Output of a DFT surrogate for materials that may not exist (not simulated directly)

When RbDyTe2 [R-3m] is calculated with ML-r2SCAN+rVV10, the hole mass is 0.5 m_e.

We ran ML-DFT-r2SCAN on Bi2Zr6O15 [P-4] and found that its hole mass is 3.0 m_e.

We ran ML-DFT-r2SCAN on rhombohedral O8PuTh3 [R-3m] and found that its hole mass is 5 m_e.

We ran ML-r2SCAN+U on LiScGe2O6 [C2/c] and found that its hole mass is 4 m_e.

When rhombohedral Al12CoO24V3 [R3] is calculated with ML-DFT-r2SCAN, the hole mass is 20 m_e.

We ran ML-DFT-r2SCAN on orthorhombic CaGa2Se4 [Fddd] and found that its hole mass is 0.8 m_e.

We ran ML-r2SCAN+rVV10 on Gd2SiO5 [P21/c] and found that its hole mass is 5 m_e.

When KPH2 [Pm] is calculated with ML-DFT-r2SCAN, the hole mass is 0.9 m_e.

We ran ML-DFT-r2SCAN on orthorhombic As2O7Zr [Pnnm] and found that its hole mass is 5 m_e.

When triclinic Rb4S5SbTeV [P1] is calculated with ML-r2SCAN+rVV10, the hole mass is 9 m_e.

When monoclinic Cu2In2S13Si3Te3Y4 [C2] is calculated with ML-r2SCAN+rVV10, the hole mass is 2.0 m_e.

When triclinic F5K2MoO [P-1] is calculated with ML-r2SCAN+U+rVV10, the hole mass is 30 m_e.

We ran ML-r2SCAN+rVV10 on triclinic Cl7FK4Pt2 [P-1] and found that its hole mass is 9 m_e.

We ran ML-r2SCAN+rVV10 on triclinic C10H12ClNO [P-1] and found that its hole mass is 9 m_e.

We ran ML-DFT-r2SCAN on monoclinic BiLiO12P4 [P21/c] and found that its hole mass is 7 m_e.

When monoclinic H10N16 [P21/c] is calculated with ML-r2SCAN+rVV10, the hole mass is 11 m_e.

We ran ML-r2SCAN+rVV10 on monoclinic Ac2Bi3In15Se12Te18 [P2/c] and found that its hole mass is 1.2 m_e.

When RbVO2(SO4) [P21/c] is calculated with ML-DFT-r2SCAN, the hole mass is 19 m_e.

We ran ML-r2SCAN+rVV10 on monoclinic C16H16ClNO [P21] and found that its hole mass is 9 m_e.

We ran ML-r2SCAN+rVV10 on triclinic Ca3CdSeTe3 [P1] and found that its hole mass is 1.1 m_e.

When YTaRh2Sb2 [Pmn21] is calculated with ML-DFT-r2SCAN, the hole mass is 0.7 m_e.

We ran ML-r2SCAN+rVV10 on cubic Br6Cs2KTl [Fm-3m] and found that its hole mass is 2.3 m_e.

When orthorhombic NbO8P2Sn [Pna21] is calculated with ML-r2SCAN+U, the hole mass is 11 m_e.

We ran ML-r2SCAN+U on Cu2V2O7 [C2/m] and found that its hole mass is 5 m_e.